Surrogate-model predictions for known or invented materials

Ni2V2O7 (110) (C2/c, #15), from the bulk band edges by ML-hybrid DFT (HSE06) => ionization potential (IP) 8.8 eV
BiCa2VO6 (001) (P-1, #2), from the bulk band edges by ML-DFT (r2SCAN) => ionization potential (IP) 5.5 eV
AlTaO4 (001) (P2/c, #13), from the bulk band edges by ML-DFT (r2SCAN) => ionization potential (IP) 8.2 eV
ZnInPTe (210) (Pmn21, #31), from the bulk band edges by ML-DFT (r2SCAN) => ionization potential (IP) 5.3 eV
Ag2MnGeS4 (010) (Pna21, #33), from the bulk band edges by ML-hybrid DFT (HSE06) => ionization potential (IP) 6.5 eV
FeSi4As4 (10-12) (P312, #149), from the bulk band edges by ML-r2SCAN+rVV10 => ionization potential (IP) 5.4 eV
HgAl2Se2 (01-12) (P-3m1, #164), from the bulk band edges by ML-hybrid DFT (HSE06) => ionization potential (IP) 5.5 eV
Nb2FeTiF8 (111) (Pm, #6), from the bulk band edges by ML-r2SCAN+U+rVV10 => ionization potential (IP) 4.4 eV